triclinic Mo₃Zn₂Sr₂N₇ in No. 2 by ML-GW (G0W0 from r²SCAN) → predicted bandgap energy 0.7 eV
Zn3(PO4)2·8H2O in C2/c by ML-DFT-HSE06 → predicted bandgap energy 6.2 eV
rhombohedral HfIn₃Sc₃Se₈ in No. 166 by ML-DFT-HSE06 → predicted bandgap energy 0.4 eV
AgAlI4 in P-42c by ML-DFT-HSE06 → predicted bandgap energy 4.0 eV
monoclinic Na₂SiS₃ in No. 14 by ML-DFT-HSE06 → predicted bandgap energy 4.3 eV
C7H4N3OAg in P21/c by ML-DFT-HSE06 → predicted bandgap energy 3.2 eV
monoclinic TiAlScSrO₆ in No. 14 by ML-DFT-HSE06 → predicted bandgap energy 5.2 eV
cubic TaInO₃ in No. 227 by ML-DFT-HSE06 → predicted bandgap energy 0.4 eV
TiNb2Mo in Fm-3m by ML-DFT-HSE06 → predicted bandgap energy 0.0 eV
tetragonal AuBiF₄ in No. 141 by ML-DFT-HSE06 → predicted bandgap energy 3.2 eV
orthorhombic CrGeAsSe in No. 29 by ML-DFT-HSE06 → predicted bandgap energy 0.4 eV
tetragonal ordered BeSn₀.₅Si₀.₅P₂ in No. 82 by ML-DFT-HSE06 → predicted bandgap energy 1.6 eV